Surrogate-model predictions

{"formula": "monoclinic hafnium(IV) oxide", "sg": "P21/c, No. 14", "case": "defect pair of a substitutional Mo impurity at the Hf site and vanadium in an interstitial position", "xc": "ML-predicted DFT-HSE06", "remark": "shallow levels aren't counted", "(-1/-2) thermodynamic transition level below the conduction band edge [eV]": 0.62}
{"formula": "2H-MoS2", "sg": "P63/mmc", "case": "In on Mo's site next to O on S's site", "xc": "estimated DFT-HSE06", "remark": "shallow levels aren't counted", "(-1/-2) thermodynamic transition level below the conduction band edge [eV]": 0.91}
{"formula": "diamond cubic Si", "sg": "Fd-3m", "case": "Al on Si's site next to Br on Si's site", "xc": "estimated DFT-HSE06", "remark": "shallow levels aren't counted", "(+1/0) thermodynamic transition level below the conduction band edge [eV]": 0.3}
{"formula": "hexagonal lanthanum sesquioxide", "sg": "P-3m1, No. 164", "case": "In–vacancy complex (In_La–V_O)", "xc": "surrogate DFT-HSE06", "remark": "shallow levels aren't counted", "(0/-2) thermodynamic transition level below the conduction band edge [eV]": 0.6}
{"formula": "α-quartz GeO2", "sg": "P3121", "case": "Al on Ge's site next to interstitial Cu", "xc": "ML-estimated DFT-HSE06", "remark": "shallow levels aren't counted", "(+1/0) thermodynamic transition level below the conduction band edge [eV]": 3.39}
{"formula": "wurtzite gallium mononitride", "sg": "P63mc, No. 186", "case": "Lu–vacancy complex (Lu_Ga–V_N)", "xc": "ML-estimated DFT-HSE06", "remark": "shallow levels aren't counted", "(+1/0) thermodynamic transition level below the conduction band edge [eV]": 0.54}
{"formula": "alpha-quartz SiO2", "sg": "P3221", "case": "Ca on Si's site next to F on O's site", "xc": "ML-DFT-HSE06", "remark": "shallow levels aren't counted", "(-1/-3) thermodynamic transition level below the conduction band edge [eV]": 0.3}
{"formula": "beta-gallium sesquioxide", "sg": "C2/m, No. 12", "case": "Ge–Mn complex (Ge_Ga–Mn_i)", "xc": "ML-predicted DFT-HSE06", "remark": "shallow levels aren't counted", "(+3/+2) thermodynamic transition level below the conduction band edge [eV]": 1.97}